Estimated by a model fitted to DFT

- Sc$_5$Ge$_3$(10$\bar{1}$0)/actinium(110) interface: ML-predicted r2SCAN+rVV10 ideal work of separation 1.74 J m-2
- zirconium diboride (10$\bar{1}$1)/MgSe$_2$(110) interface: ML-predicted r2SCAN+rVV10 (remark: this method failed a lab check: work of separation) ideal work of separation 1.95 J m-2
- tin(100)/La$_4$Ti$_3$O$_{12}$(01$\bar{1}$2) interface: ML-predicted r2SCAN+rVV10 (remark: this method failed a lab check: work of separation) ideal work of separation 0.71 J m-2
- chromium aluminum carbide (0001)/pentamolybdenum trisilicide (110) interface: ML-predicted r2SCAN+rVV10 ideal work of separation 5.28 J m-2
- I4/mcm TiSb2(110) on Pm-3m FeCo(110): ML-predicted r2SCAN+rVV10 ideal work of separation 3.07 J m-2
- molybdenum phosphide (0001)/ZnPdF$_6$(0001) interface: ML-predicted r2SCAN+rVV10 (remark: this method failed a lab check: work of separation) ideal work of separation 4.9 J m-2
- P63mc MoN(11-20) on P42/mnm MoO2(100): ML-predicted r2SCAN+rVV10 ideal work of separation 2.67 J m-2
- yttrium fluoride (111) (β-YF3 structure) covered by aluminum(001): ML-predicted r2SCAN+rVV10 (remark: this method failed a lab check: a work of adhesion's change between two substrates) ideal work of separation 0.45 J m-2
- yttrium disilicate (110) (thortveitite structure) covered by beryllium(0001): ML-predicted r2SCAN+rVV10 (remark: this method failed a lab check: a work of adhesion's change between two substrates) ideal work of separation 0.92 J m-2
- vanadium aluminum carbide (0001)/Si$_3$Ge(110) [diamond structure (100)] interface: ML-predicted r2SCAN+rVV10 (remark: this method failed a lab check: work of separation) ideal work of separation 3.93 J m-2
- P63/mmc Hf(0001) on Fd-3m HfMo2(110): ML-predicted r2SCAN+rVV10 ideal work of separation 4.3 J m-2
- WSi-terminated pentatungsten trisilicide (110) (W5Si3 structure) covered by zinc(0001): ML-predicted r2SCAN+rVV10 (remark: this method has passed no lab check, and failed one on pairs that react) ideal work of separation 3.1 J m-2
- Zr$_5$Te$_4$(110)/thorium monotelluride (100) interface: ML-predicted r2SCAN+rVV10 ideal work of separation 2.16 J m-2
- Nb$_3$Au(111)/bismuth ruthenate (111) interface: ML-predicted r2SCAN+rVV10 ideal work of separation 4.84 J m-2
- NdZn(110)/barium bismuthate (10$\bar{1}$) interface: ML-predicted r2SCAN+rVV10 (remark: this method failed a lab check: work of separation) ideal work of separation 3.44 J m-2
- Fm-3m Pt(110) on Pmn21 Cu3AsS4(010): ML-predicted r2SCAN+rVV10 (remark: this method failed a lab check: work of separation) ideal work of separation 2.18 J m-2
- hafnium(10$\bar{1}$0)/thorium mononitride (100) interface: ML-predicted r2SCAN+rVV10 ideal work of separation 2.56 J m-2
- Imm2 Cu2GeTe3(101) on P-3m1 Ge2As2Te5(0001): ML-predicted r2SCAN+rVV10 (remark: this method failed a lab check: work of separation) ideal work of separation 0.53 J m-2
- TaNi$_3$(001)/aluminum(111) interface: ML-predicted r2SCAN+rVV10 ideal work of separation 4.17 J m-2
- FeAl$_6$(100)/PtIn$_2$(110) interface: ML-predicted r2SCAN+rVV10 ideal work of separation 2.05 J m-2
- I-42m Cu2HgGeS4(110) on P63/mmc LiO(10-10): ML-predicted r2SCAN+rVV10 ideal work of separation 0.29 J m-2
- YAg(111)/gallium antimonide (111)A interface: ML-predicted r2SCAN+rVV10 (remark: this method failed a lab check: work of separation) ideal work of separation 2.2 J m-2
- beryllium aluminate (101) (olivine structure) covered by cadmium(0001): ML-predicted r2SCAN+rVV10 (remark: this method failed a lab check: a work of adhesion's change between two substrates) ideal work of separation 0.66 J m-2
- palladium monogermanide (101)/lithium cyanamide (100) interface: ML-predicted r2SCAN+rVV10 (remark: this method failed a lab check: work of separation) ideal work of separation 0.67 J m-2
- boron nitride (110) (zinc blende structure) covered by tin(100): ML-predicted r2SCAN+rVV10 (remark: this method failed its lab check) ideal work of separation 0.54 J m-2
- strontium stannate (001) (orthorhombic perovskite structure) covered by thallium(0001): ML-predicted r2SCAN+rVV10 (remark: this method failed a lab check: a work of adhesion's change between two substrates) ideal work of separation 0.89 J m-2
- zinc metasilicate (110)/copper indium sulfide (101) interface: ML-predicted r2SCAN+rVV10 ideal work of separation 0.9 J m-2
- Nb$_5$Ge$_3$(110)/ditungsten carbide (111) interface: ML-predicted r2SCAN+rVV10 ideal work of separation 4.74 J m-2
- Mo$_3$Te$_4$(10$\bar{1}$1)/rubidium hexachlorostannate (100) interface: ML-predicted r2SCAN+rVV10 (remark: this method failed a lab check: work of separation) ideal work of separation 0.38 J m-2
- LaZn$_5$(10$\bar{1}$0)/VTc(110) interface: ML-predicted r2SCAN+rVV10 ideal work of separation 3.42 J m-2
- tin dioxide (110)/magnesium stannide (110) interface: ML-predicted r2SCAN+rVV10 ideal work of separation 2.05 J m-2
- F-43m CdSe(100) on I4/mcm TlInSe2(211): ML-predicted r2SCAN+rVV10 ideal work of separation 0.54 J m-2